Estimates for ideal, clean interfaces

1. Nb (110) in contact with TaN-terminated Ta2N (11−21): ML-predicted r²SCAN+rVV10 (remark: this method has passed no lab check, and failed one on pairs that react) W_sep 4.2 J/m²
2. HfW2 (100) on a Gd2BiO2 (001) substrate: ML-predicted r²SCAN+rVV10 W_sep 3.6 J/m²
3. TaN (10-11) [P-6m2] on a TiN (100) substrate: ML-predicted r²SCAN+rVV10 W_sep 2.8 J/m²
4. Pd (001) in contact with Ni2Si (101): ML-predicted r²SCAN+rVV10 (remark: this method has passed no lab check, and failed one on pairs that react) W_sep 4.2 J/m²
5. Sb (0001) in contact with Na2O (111): ML-predicted r²SCAN+rVV10 (remark: this method failed a lab check: a work of adhesion's change between two substrates) W_sep 0.3 J/m²
6. Pt2Si3 (0001) on a CaGeN2 (110) substrate: ML-predicted r²SCAN+rVV10 (remark: this method failed a lab check: work of separation) W_sep 2.4 J/m²
7. LaSn3 (100) on a CaMoO4 (001) substrate: ML-predicted r²SCAN+rVV10 (remark: this method failed a lab check: work of separation) W_sep 0.9 J/m²
8. MoP (0001) on a rhombohedral BaTiO3 (11-20) substrate: ML-predicted r²SCAN+rVV10 (remark: this method failed a lab check: work of separation) W_sep 1.9 J/m²